Machine-learning estimates (not first-principles results).

ML-r2SCAN+rVV10 with HSE06 band edges predicts that a P6_3/mmc Os (0001)/Fm-3m NaF (100) stack (remark: this method failed a lab check) has a ΦBn of 4.30 eV. ML-HSE06 + spin-orbit coupling predicts that the interface of ZnS with InAs, pseudomorphic on GaAs(001) (remark: this method failed a lab check) has a conduction band offset (InAs relative to ZnS) of -0.84 eV. ML-r2SCAN+rVV10 with HSE06 band edges predicts that interstitial Cs in Cs3Na4Y4Pu3Zn3S17 (space group P21) (remark: further charges may be stable) has a (0/-1) CTL above the VBM of 2.40 eV. ML-r2SCAN with HSE06 band edges predicts that a H interstitial in monoclinic Ca5SeS4 (space group #12) (growth conditions most conducive to defect formation) (remark: further charges may be stable) has a defect formation energy E^f for a mid-gap Fermi level of 1.91 eV. ML-r2SCAN gives monoclinic Hg2MoO4 (space group #15) a high-frequency dielectric constant of 6.18. ML-r2SCAN gives monoclinic Zn2Si3O8 (space group #12) a static εr of 10.3. ML-r2SCAN gives Ni in the Ta matrix (T = 650 K) a grain boundary segregation free energy of -1.31 eV. ML-r2SCAN+rVV10 gives RbMg2In2Cl7 (space group C2/m) an effective mass (holes) of 1.72 m_e.